Approximate values: calculated results with some random noise added.

This section concerns the P-doped a-Ti₀.₅₀Si₀.₅₀/Si contact (wide sample 5, dopant on Si site 19 in the film, next to 7 Ti + 2 Si), whose ΔSBH for electrons in approximate r2SCAN (Ansatz, unrelaxed) is 0.0 eV.
With the approximate PBE0 functional, the (1-/1+) defect level above the top of the valence band for a pair made of Zr replacing Hf and a H interstitial defect in monoclinic hafnium dioxide (P2₁/c) works out to about 4.3 eV.
What does approximate r2SCAN give for the band offset shift (In₀.₅Al₀.₅As − InP) of B replacing Al or In at the interface of In₀.₅Al₀.₅As grown on InP(001) (areal density 1.43 × 10¹⁴ cm⁻²)? about -0.01 eV.
The table lists the approximate HSE06 E_bind for neutral pair from neutral constituents (positive = bound) for a pair made of a substitutional O atom and a substitutional S atom in carbon (Fd-3m) (remark: O_C–S_C(0) has rearranged away from the named sites) as 6.1 eV.
Going by approximate r2SCAN, the interface segregation energy E_seg with respect to bulk Si for F_i at the Ge/Si(001) heterointerface (areal density 1.69 × 10¹⁴ cm⁻²) should be -0.1 eV.
Property: E_bind for O_C× + Sn_C× ⇌ (O_C–Sn_C)× (positive = bound); system: a pair made of a substitutional O atom and a substitutional Sn atom in cubic diamond (carbon); approximate HSE06 value: 3.3 eV.
The approximate r2SCAN functional places the solute-vacancy binding energy (positive = attractive) for Ge migration by the vacancy mechanism in Ru (P63/mmc, hcp, on Ru's site, paired with a vacancy of Ru) at about 0.5 eV.
Approximate HSE06 | a pair made of B replacing Ga and interstitial Ga in alpha-gallium(III) nitride | E_bind for B_Ga× + Gaᵢ• + e⁻ ⇌ (B_Ga–Gaᵢ)× (positive = bound) | about 3.73 eV
With exchange and correlation described by approximate HSE06, the E_bind for E_F = E_v + E_g/2 (positive = bound) for a pair made of a substitutional O atom and a substitutional O atom in cubic diamond (carbon) is about 4.70 eV.
Entry for a pair made of Al replacing Zr and Ge replacing Zr in monoclinic zirconium oxide: approximate HSE06 metastable (3-/2-) defect level above the top of the valence band = 2.98 eV.
For reference, the approximate HSE06 E_bind for neutral pair from neutral constituents (positive = bound) for a pair made of Sb replacing Si and a F interstitial defect in zinc-blende SiGe (ordered arrangement of the alloy atoms) (remark: F_i can rearrange into a lower defect) is about 1.4 eV.
